Estimated by a model fitted to DFT

At the surrogate r2SCAN+rVV10 level, Pt (100) [Fm3̄m] grown on TiCoSb (100) [F4̄3m] (remark: this method failed a lab check: work of separation) shows a work of separation of 4.05 J/m².
At the surrogate r2SCAN+rVV10 level, MgO₂H₂ (0001) [P3̄m1] grown on SmSI (0001) [R3̄m] shows a work of separation of 0.17 J/m².
At the surrogate r2SCAN+rVV10 level, Pt (111) [Fm3̄m] grown on YSi₂ (101̄0) [P6/mmm] shows a work of separation of 4.07 J/m².
At the surrogate r2SCAN+rVV10 level, Os(0001) on TiO2(001) (brookite structure) (remark: this method failed a lab check: a work of adhesion's change between two substrates) shows a work of separation of 1.48 J/m².
According to surrogate r2SCAN+rVV10, TlBr (100) [Pm3̄m] grown on ZnTe (100) [F4̄3m] has a work of separation of 0.25 J/m².
According to surrogate r2SCAN+rVV10, AlTi₄N₃ (0001) [P6₃/mmc] grown on Ba₂TiSi₂O₈ (110) [P4bm] (remark: this method failed a lab check: work of separation) has a work of separation of 2.24 J/m².
At the surrogate r2SCAN+rVV10 level, LiO (112̄0) [P6₃/mmc] grown on AlGaN₂ (100) [Pmc2₁] [wurtzite (11-20)] shows a work of separation of 1.75 J/m².
At the surrogate r2SCAN+rVV10 level, Os (0001) deposited on La₂SiO₅ (100) (remark: this method failed a lab check: a work of adhesion's change between two substrates) shows a work of separation of 1 J/m².
According to surrogate r2SCAN+rVV10, Ta(110) on TaC(001) (rock salt structure) (remark: this method has passed no lab check, and failed one on pairs that react) has a work of separation of 3.95 J/m².
At the surrogate r2SCAN+rVV10 level, Nb₃Al₂C (110) [P4₁32] grown on Fe (110) [Im3̄m] shows a work of separation of 3.75 J/m².
At the surrogate r2SCAN+rVV10 level, VRh₃ (110) [Pm3̄m] grown on YB₁₂ (110) [Fm3̄m] shows a work of separation of 4.99 J/m².
According to surrogate r2SCAN+rVV10, Y₃Ge₅ (001) [Fdd2] grown on Mg (0001) [P6₃/mmc] has a work of separation of 1.55 J/m².
At the surrogate r2SCAN+rVV10 level, Ni₃Ge (100) [Pm3̄m] grown on InN (101̄0) [P6₃mc] (remark: this method failed a lab check: work of separation) shows a work of separation of 3.03 J/m².
At the surrogate r2SCAN+rVV10 level, NbTe₄ (100) [P4/mcc] grown on RuAl₂ (111) [Fddd] (remark: this method failed a lab check: work of separation) shows a work of separation of 1.18 J/m².
According to surrogate r2SCAN+rVV10, Ni₅Ge₃ (100) [C2] grown on Mg₂Sn (110) [Fm3̄m] (remark: this method failed a lab check: work of separation) has a work of separation of 2.18 J/m².
According to surrogate r2SCAN+rVV10, Pt(111) on NaCl(001) (rock salt structure) (remark: this method failed a lab check: a work of adhesion's change between two substrates) has a work of separation of 0.54 J/m².